Predictions of a model fitted to DFT for known or invented materials (not first-principles results):

BiCr3(BO3)4 (P21/c) / ML-r2SCAN+U / maximum phonon gap 217 cm-1
CsLiN9 (C2/c) / ML-r²SCAN / maximum phonon gap 701 cm-1
Cd20SSe3Te16 (P3m1) / ML-r2SCAN+rVV10 / maximum phonon gap 25 cm-1
Na3La2PuS6 (C2/m) / ML-r2SCAN+rVV10 / maximum phonon gap 8 cm-1
AlO12Sr4Ta2Y (C2/c) / ML-r²SCAN / maximum phonon gap 79 cm-1
BiNbS4 (Pmn21) / ML-r2SCAN+rVV10 / maximum phonon gap 7 cm-1
HgMg2Te3 (P3m1) / ML-r2SCAN+rVV10 / maximum phonon gap 65 cm-1
Ba3NO12Rb3Sb2 (P63/mmc) / ML-r²SCAN / maximum phonon gap 199 cm-1
AgO8PrSe2 (Cmc21) / ML-r²SCAN / maximum phonon gap 282 cm-1
Cl9Cs3In2 (R-3c) / ML-r2SCAN+rVV10 / maximum phonon gap 29 cm-1
Ba3Ni2O5 (Immm) / ML-r2SCAN+U / maximum phonon gap 8 cm-1
Ba3O9Ta2Zr (P-3m1) / ML-r²SCAN / maximum phonon gap 74 cm-1
BaHf4O12Zn3 (Im-3) / ML-r²SCAN / maximum phonon gap 60 cm-1
B4GaNa3Se9 (Cc) / ML-r²SCAN / maximum phonon gap 186 cm-1
NaYTe2 (R-3m) / ML-r2SCAN+rVV10 / maximum phonon gap 1 cm-1
Fr3O7P2 (Imma) / ML-r²SCAN / maximum phonon gap 221 cm-1
MgSn2 (I4122) / ML-r²SCAN / maximum phonon gap 17 cm-1
CaIr2La2O2P (P4mm) / ML-r²SCAN / maximum phonon gap 31 cm-1
KO3Sb (R-3) / ML-r²SCAN / maximum phonon gap 44 cm-1
AlMgTi2 (F-43m) / ML-r²SCAN / maximum phonon gap 11 cm-1
LiSnAlSe4 (I212121) / ML-r²SCAN / maximum phonon gap 62 cm-1
LaURu4Pt2 (P-6m2) / ML-r²SCAN / maximum phonon gap 0 cm-1
CaGa2H8 (P42/m) / ML-r²SCAN / maximum phonon gap 811 cm-1
Na6O7Sn2 (P21/c) / ML-r²SCAN / maximum phonon gap 50 cm-1
Cu3Ni5 (C2/c) / ML-r²SCAN / maximum phonon gap 1 cm-1
CrMo2ZnC2 (P63/mmc) / ML-r²SCAN / maximum phonon gap 190 cm-1
BeZnTe2 (R3m) / ML-r2SCAN+rVV10 / maximum phonon gap 194 cm-1
Mg2N3Nb (Cc) / ML-r²SCAN / maximum phonon gap 9 cm-1
CrO4Sc (Cmcm) / ML-r2SCAN+U / maximum phonon gap 164 cm-1
CsCuLa2S4 (I-42d) / ML-r2SCAN+rVV10 / maximum phonon gap 21 cm-1
Sr3SiO (Pnma) / ML-r2SCAN+rVV10 / maximum phonon gap 12 cm-1
C8H4CuN4ZnSn4 (P42/mmc) / ML-r2SCAN+rVV10 / maximum phonon gap 1634 cm-1